Estimates for ideal, clean interfaces

trigonal Zr₅Te₆ (101̄1)/cubic SrZrO₃ (110) stack / surrogate r²SCAN+rVV10 (remark: this method failed a lab check: work of separation) / work of interfacial separation: 0.99 J/m²
Pnma Ni2Ge(001) on Fm-3m La(110) / surrogate r²SCAN+rVV10 / work of interfacial separation: 3.42 J/m²
Fm-3m NdTe(100) on 6H SiC(0001)B / surrogate r²SCAN+rVV10 (remark: this method failed a lab check: work of separation) / work of interfacial separation: 2.53 J/m²
orthorhombic YF₃ (101)/chalcopyrite CaGeN₂ (110) stack / surrogate r²SCAN+rVV10 / work of interfacial separation: 0.92 J/m²
Pt(001) on SrMoO3(110) (cubic perovskite structure) / surrogate r²SCAN+rVV10 (remark: this method has passed no lab check, and failed one on pairs that react) / work of separation (WoS): 2.28 J/m²
Pm-3m PdCu3(111) on Pnnm In4Te3(010) / surrogate r²SCAN+rVV10 (remark: this method failed a lab check: work of separation) / work of interfacial separation: 0.86 J/m²
monoclinic MgWO₄ (110)/cubic Lu₂Ti₂O₇ (100) stack / surrogate r²SCAN+rVV10 / work of interfacial separation: 1.15 J/m²
hexagonal HfB₂ (101̄1)/tetragonal Ga₂Te₅ (121) stack / surrogate r²SCAN+rVV10 (remark: this method failed a lab check: work of separation) / work of interfacial separation: 1.72 J/m²
rhombohedral InF₃ (101̄4)/monoclinic Cu₂SiS₃ (010) stack / surrogate r²SCAN+rVV10 / work of interfacial separation: 1.34 J/m²
CuAl2-type Ni₂B (101) covered by Ca (001) / surrogate r²SCAN+rVV10 (remark: this method has passed no lab check, and failed one on pairs that react) / work of separation (WoS): 2.81 J/m²
tetragonal CoPt (101)/orthorhombic Na₂PtO₂ (011) stack / surrogate r²SCAN+rVV10 (remark: this method failed a lab check: work of separation) / work of interfacial separation: 0.92 J/m²
P6422 TaSi2(0001) on P-421m BaSe3(100) / surrogate r²SCAN+rVV10 (remark: this method failed a lab check: work of separation) / work of interfacial separation: 1.58 J/m²
rutile RuO₂ (100)/cubic Pd₁₆S₇ (110) stack / surrogate r²SCAN+rVV10 / work of interfacial separation: 1.81 J/m²
hexagonal WB₂ (101̄2)/orthorhombic SrSn (010) stack / surrogate r²SCAN+rVV10 / work of interfacial separation: 1.59 J/m²
cubic LaPb₃ (110)/monoclinic SrBi₂O₄ (100) stack / surrogate r²SCAN+rVV10 (remark: this method failed a lab check: work of separation) / work of interfacial separation: 0.74 J/m²
cubic ZrB₁₂ (111)/cubic MgAu (111) stack / surrogate r²SCAN+rVV10 / work of interfacial separation: 2.64 J/m²
CoAl(110) on YAlO3(001) (orthorhombic perovskite structure) / surrogate r²SCAN+rVV10 (remark: this method failed a lab check: a work of adhesion's change between two substrates) / work of separation (WoS): 1.51 J/m²
cubic ScPt (110)/tetragonal WSi₂ (110) stack / surrogate r²SCAN+rVV10 / work of interfacial separation: 3.18 J/m²
tetragonal ZrH₂ (101)/antifluorite Ir₂P (111) stack / surrogate r²SCAN+rVV10 / work of interfacial separation: 3.12 J/m²
cubic TiIr₃ (100)/cubic NaF (100) stack / surrogate r²SCAN+rVV10 (remark: this method failed a lab check: work of separation) / work of interfacial separation: 0.5 J/m²
tetragonal Fe₂B (001)/tetragonal TaP (001) stack / surrogate r²SCAN+rVV10 / work of interfacial separation: 4.75 J/m²
fcc Au (110)/orthorhombic PtGe₂ (101) stack / surrogate r²SCAN+rVV10 / work of interfacial separation: 2.02 J/m²
orthorhombic MoP₂ (111)/orthorhombic CaAg (001) stack / surrogate r²SCAN+rVV10 / work of interfacial separation: 2.06 J/m²
tetragonal Ir₃Si (101)/Td-WTe₂ (001) stack / surrogate r²SCAN+rVV10 / work of interfacial separation: 1.28 J/m²
Cmcm CrB(021) on Pbam Ca2SnO4(010) / surrogate r²SCAN+rVV10 (remark: this method failed a lab check: work of separation) / work of interfacial separation: 3.68 J/m²
orthorhombic HfSi₂ (010)/B2 HoMg (110) stack / surrogate r²SCAN+rVV10 / work of interfacial separation: 3 J/m²
tetragonal Ti₄O₅ (101)/rosiaite-type PbSb₂O₆ (101̄1) stack / surrogate r²SCAN+rVV10 (remark: this method failed a lab check: work of separation) / work of interfacial separation: 4.03 J/m²
cubic CoSi (100)/orthorhombic NbB (010) stack / surrogate r²SCAN+rVV10 / work of interfacial separation: 4.18 J/m²
cubic Nb₃Al₂C (110)/rhombohedral PtTe (0001) stack / surrogate r²SCAN+rVV10 / work of interfacial separation: 1.59 J/m²
P4/nmm NaMgAs(001) on C2/c SrAl4O7(001) / surrogate r²SCAN+rVV10 / work of interfacial separation: 0.63 J/m²
cubic HfB₁₂ (110)/CaCu5-type ThIr₅ (101̄0) stack / surrogate r²SCAN+rVV10 / work of interfacial separation: 4.23 J/m²
tetragonal ZrO₂ (101)/orthorhombic Zn₂SnO₄ (101) [spinel (111)] stack / surrogate r²SCAN+rVV10 / work of interfacial separation: 1.19 J/m²